Machine-learning estimates for possibly hypothetical materials

Formula & Theory & Remark & Result \\
\hline
In$_{0.5}$Ga$_{0.5}$As$_{0.6875}$Sb$_{0.3125}$/GaSb, coherently strained to (001)-oriented AlSb & ML-HSE06 + spin-orbit coupling & this method failed a lab check & conduction-band edge of GaSb above that of In$_{0.5}$Ga$_{0.5}$As$_{0.6875}$Sb$_{0.3125}$ 0.6 eV \\
GaAs$_{1-x}$P$_x$ (x = 0.1875)/GaAs, coherently strained to (001)-oriented InP & ML-HSE06 + spin-orbit coupling & this method failed a lab check & conduction-band edge of GaAs above that of GaAs$_{0.8125}$P$_{0.1875}$ -0.1 eV \\
Al$_x$Ga$_{1-x}$Sb (x = 0.125)/In$_x$Al$_{1-x}$P (x = 0.375), coherently strained to (001)-oriented AlAs & ML-HSE06 + spin-orbit coupling & this method failed a lab check & conduction-band edge of In$_{0.375}$Al$_{0.625}$P above that of Al$_{0.125}$Ga$_{0.875}$Sb -0.1 eV \\
Zn$_x$Cd$_{1-x}$Se (x = 0.4375)/Cd$_{0.25}$Mg$_{0.75}$S$_{0.3125}$Se$_{0.6875}$, coherently strained to (001)-oriented Zn$_{0.625}$Cd$_{0.375}$Se & ML-HSE06 + spin-orbit coupling & this method failed a lab check & conduction-band edge of Cd$_{0.25}$Mg$_{0.75}$S$_{0.3125}$Se$_{0.6875}$ above that of Zn$_{0.4375}$Cd$_{0.5625}$Se 0.6 eV \\
Si$_{1-x}$Ge$_x$ (x = 0.375)/Si$_{0.8125}$Ge$_{0.0625}$Sn$_{0.125}$, coherently strained to (001)-oriented Si & ML-HSE06 + spin-orbit coupling & this method failed a lab check & conduction-band edge of Si$_{0.8125}$Ge$_{0.0625}$Sn$_{0.125}$ above that of Si$_{0.625}$Ge$_{0.375}$ -0.1 eV \\
In0.125Al0.625Ga0.25N/GaN on ZnO(0001) & ML-HSE06 + spin-orbit coupling & this method failed a lab check & conduction-band edge of GaN above that of In$_{0.125}$Al$_{0.625}$Ga$_{0.25}$N -0.4 eV \\
InAs$_{1-x}$P$_x$ (x = 0.25)/AlAs$_{1-x}$Sb$_x$ (x = 0.8125), coherently strained to (001)-oriented InAs & ML-HSE06 + spin-orbit coupling & this method failed a lab check & conduction-band edge of AlAs$_{0.1875}$Sb$_{0.8125}$ above that of InAs$_{0.75}$P$_{0.25}$ 1.2 eV \\
Al$_{0.5}$Ga$_{0.5}$As$_{0.75}$P$_{0.25}$/In$_{0.125}$Al$_{0.3125}$Ga$_{0.5625}$As$_{0.8125}$P$_{0.1875}$, coherently strained to (001)-oriented AlP & ML-HSE06 + spin-orbit coupling & this method failed a lab check & conduction-band edge of In$_{0.125}$Al$_{0.3125}$Ga$_{0.5625}$As$_{0.8125}$P$_{0.1875}$ above that of Al$_{0.5}$Ga$_{0.5}$As$_{0.75}$P$_{0.25}$ 0.1 eV \\